Q: What does ML-r2SCAN give for 6H-perovskite Ir2TiBa3O9?
A: The B0 is 153 GPa.

Q: What does ML-r2SCAN give for Sc17Zr2Y3Te4N12 (space group Pm-3m)?
A: The B0 is 131 GPa.

Q: What does ML-PBEsol give for ZrInNb4Ta2 (space group Pmmm)?
A: The B0 is 165 GPa.

Task: estimate the ML-r2SCAN result for ZrNb2W (space group Fm-3m).
Answer: B0 178 GPa